Estimated by a model fitted to DFT

Within ML-predicted r²SCAN+rVV10, calcium(001) in contact with potassium tantalate (110) (remark: this method failed a lab check: a work of adhesion's change between two substrates) is found to have a work of separation of 1.4 J/m².